Output of a DFT surrogate for real and hypothetical materials (not simulated directly).

crystal; symmetry; functional; bulk modulus K [GPa]
monoclinic C₁₁H₁₄N₂O₂; C2/c, monoclinic; ML-r2SCAN+rVV10; 13.5
tetragonal In₂Zn₂Sr; I4/mmm, tetragonal; ML-DFT-r2SCAN; 51.6